ML estimates for materials that may not exist

According to ML-DFT-HSE06, CaEuLu2HF12 (C2/c, monoclinic) has a predicted band gap of 4.32 eV.

According to ML-DFT-HSE06, C4H7I2NS2 (I-4, tetragonal) has a predicted band gap of 3.06 eV.

At the ML-DFT-HSE06 level, Ga3BSe6 (P31m, trigonal) shows a predicted band gap of 1.35 eV.

According to ML-DFT-HSE06, Ba2Cd2TePtO8 (Immm, orthorhombic) has a predicted band gap of 1.74 eV.

According to ML-DD-r²SCANH with spin-orbit coupling, NaScTe2 (R-3m, rhombohedral) has a predicted band gap of 1.50 eV.

At the ML-DFT-HSE06 level, AlAg2TePb4Br11 (P-1, triclinic) shows a predicted band gap of 2.63 eV.

At the ML-DFT-HSE06 level, CsTmZrSn6Se13 (R3m, rhombohedral) (remark: 4f levels left out) shows a predicted band gap of 0.06 eV.

According to ML-DFT-HSE06, Ca2AlSnN (P4/mmm, tetragonal) has a predicted band gap of 0.00 eV.

At the ML-DFT-HSE06 level, CsGaTeS (Cm, monoclinic) shows a predicted band gap of 2.89 eV.

At the ML-DFT-HSE06 level, LaTi2N3 (I4/mmm, tetragonal) shows a predicted band gap of 0.00 eV.

According to ML-DFT-HSE06, CoGaO3 (P2_1/c, monoclinic) has a predicted band gap of 3.75 eV.

At the ML-DFT-HSE06 level, Ba2Ta2S7 (C2/m) shows a predicted band gap of 3.01 eV.

At the ML-GW (G0W0 from r²SCAN) level, Mg4Sb3P7 (P1) shows a predicted band gap of 1.77 eV.

At the ML-DFT-HSE06 level, Li7Ag2As3 (Cc, monoclinic) shows a predicted band gap of 1.03 eV.

At the ML-DFT-HSE06 level, S4Cd4Ge19 (I-43m, cubic) shows a predicted band gap of 0.97 eV.

According to ML-DFT-HSE06, NaC10NF14 (P-1, triclinic) has a predicted band gap of 4.98 eV.

At the ML-DFT-HSE06 level, Ag6UO6 (R-3, rhombohedral) shows a predicted band gap of 2.43 eV.

According to ML-DFT-HSE06, MgMnCl6 (R-3m) has a predicted band gap of 2.03 eV.

According to ML-DFT-HSE06, CsKLiAlH2F4 (I-4m2) has a predicted band gap of 6.99 eV.

At the ML-DFT-HSE06 level, C14H26N4O10 (P-1, triclinic) shows a predicted band gap of 4.83 eV.

According to ML-GW (G0W0 from r²SCAN), K4Li2SiSbNO6 (P-1, triclinic) has a predicted band gap of 5.27 eV.

According to ML-DFT-HSE06, Cs8Cu16V7MoS32 (P-1, triclinic) has a predicted band gap of 1.04 eV.

According to ML-DFT-HSE06, La2HgS4 (P-1) has a predicted band gap of 2.76 eV.

At the ML-DFT-HSE06 level, Li3PrYCl6F3 (C2/m) (remark: 4f levels left out) shows a predicted band gap of 6.26 eV.

At the ML-G0W0 with spin-orbit coupling level, Be5Zn6Hg9S20 (P1, triclinic) shows a predicted band gap of 2.19 eV.

According to ML-DFT-HSE06, TlMgSbI6 (P312, trigonal) has a predicted band gap of 2.68 eV.

According to an ML model of an optimally tuned hybrid with spin-orbit coupling, KTh2Sb3 (P-3m1, trigonal) has a predicted band gap of 0.69 eV.

At the ML-DFT-HSE06 level, Tl(CN2)F (Cmcm) shows a predicted band gap of 3.24 eV.

At the ML-DFT-HSE06 level, BaPdP2S7 (R3, rhombohedral) shows a predicted band gap of 1.81 eV.

At the ML-HSE06+D3 level, Ca2VAs3 (I-42d) shows a predicted band gap of 0.57 eV.

According to ML-DD-RSH-CAM with spin-orbit coupling, CsZnPO4·H2O (P1) has a predicted band gap of 9.01 eV.

At the ML-DFT-HSE06 level, Ac3Ag7Se2S4 (P4mm, tetragonal) shows a predicted band gap of 0.12 eV.